A fitted model's guesses for real and hypothetical materials (not simulated directly):

Q: What does ML-hybrid DFT (HSE06) give for the calcium ruthenium aluminum oxide CaRuAl₃O₇ in P1̄?
A: The E_f is -2.68 eV/atom.

Q: What does ML-RPBE give for the (10-11) surface of Y3Rh2 in R-3?
A: The adsorption energy of CO calculated with the RPBE functional is -1.88 eV.

Task: estimate the ML-r²SCAN with HSE06 band edges result for Mg replacing Al in ordered Ga₀.₇₅Al₀.₂₅As in P4̄3m (at the chemical potential limit most favorable to the defect) (remark: further charges may be stable).
Answer: formation energy for EF in the middle of the band gap 0.33 eV

Q: What does ML-r²SCAN+D4 give for the (0001) ScSb₃Te₆ surface in R3̄m?
A: The ionization potential (IP) is 5.42 eV.